Na₄P₂O₇ in C2/c by ML-r2SCAN shifted to the HSE06 gap => direct absorption edge (α = 10 μm⁻¹) 8.54 eV
KSrLaCl₆ (potassium strontium lanthanum chloride) in P3̄1c by ML-r2SCAN+rVV10 shifted to the HSE06 gap => direct absorption edge (α = 10 μm⁻¹) 6.95 eV
NaYCl4 in C2/m by ML-r2SCAN+rVV10 shifted to the HSE06 gap => direct absorption edge (α = 10 μm⁻¹) 6.30 eV
BaSrHf₂F₁₂ (barium strontium hafnium fluoride) in P1 by ML-r2SCAN shifted to the HSE06 gap => direct absorption edge (α = 10 μm⁻¹) 9.75 eV
NaHf2F9 in Pnma by ML-r2SCAN shifted to the HSE06 gap => direct absorption edge (α = 10 μm⁻¹) 9.65 eV
NiH₃₄C₁₆N₁₀O₁₄ in P1 by ML-r2SCAN+rVV10 shifted to the HSE06 gap => direct absorption edge (α = 10 μm⁻¹) 5.99 eV
Tl2Li2UBr4 in P-6m2 by ML-r2SCAN+rVV10 shifted to the HSE06 gap => direct absorption edge (α = 10 μm⁻¹) 2.90 eV
As₂OSe₂ in P1 by ML-r2SCAN+rVV10 shifted to the HSE06 gap => direct absorption edge (α = 10 μm⁻¹) 2.25 eV
K₂CuSi₄O₁₀ in P2₁/m by ML-r2SCAN shifted to the HSE06 gap => direct absorption edge (α = 10 μm⁻¹) 6.33 eV
Ba₄CoO₆ (barium cobalt oxide) in R3̄c by ML-r2SCAN+U shifted to the HSE06 gap => direct absorption edge (α = 10 μm⁻¹) 2.97 eV
CdZnO₂ (cadmium zinc oxide) in P4̄m2 by ML-r2SCAN shifted to the HSE06 gap => direct absorption edge (α = 10 μm⁻¹) 2.33 eV
CaAg₂SnTeS₃ in P1 by ML-r2SCAN+rVV10 shifted to the HSE06 gap => direct absorption edge (α = 10 μm⁻¹) 2.63 eV